Approximate values from a learned model for real and hypothetical materials (not first-principles results):

When the (211) Mn$_2$RhB$_2$ surface [P4/mbm, #127] is calculated with ML-r²SCAN, the work function φ is 4.61 eV.